A fitted model's guesses for real and hypothetical materials (not first-principles results):

Q: What does ML-r2SCAN+rVV10 give for LiPb(101̄1) on a MgB₉N(101̄1) substrate (remark: this method failed a lab check)?
A: The interfacial work of separation is 2.09 J/m2.

Q: What does ML-r2SCAN+rVV10 give for Fm-3m SnTe(100) on P4/mmm FeNi(001) (remark: this method failed a lab check)?
A: The interfacial work of separation is 2.32 J/m2.